Estimates, from a fitted model

ML-estimated atomic volume Ω [Å³]:
Cr0.18Re0.82O2: 10.59
BSi13As2O10: 17.21
Ho2MgCuO5: 11.85
SrLi2Ti2Si4O14: 11.48
Ce4Ga2Cl5: 27.1
K2Pb3C3Cl2O9: 16.57
Nd2Ga9Co5 (No. 139): 15.87
RbAl(MoO4)2: 16.72